{"compound": "Sr4Y2GaMo2Ir", "space_group": "R3m", "method": "ML-r2SCAN", "absorptive part of the interband relative permittivity at 5 eV": 3.90}
{"compound": "Li10ZnP4 (lithium zinc phosphide)", "space_group": "No. 44", "method": "ML-HSE06", "average volume per atom [Å^3/atom]": 14.4}
{"compound": "NiAs2F12", "space_group": "No. 2", "method": "ML-r2SCAN+U+rVV10 shifted to the HSE06 gap", "birefringence Δn at 589 nm": 0.0072}
{"compound": "AgMg (110) on berlinite-structured AlPO4 (10−12)", "method": "ML-r2SCAN+rVV10", "remark": "this method failed a lab check", "θc [degrees]": 114}